Values estimated by a neural network for possibly hypothetical materials (not calculations).

ML-DFT-r2SCAN run on Al2PdSi in Cmce finished: incompressibility = 119 GPa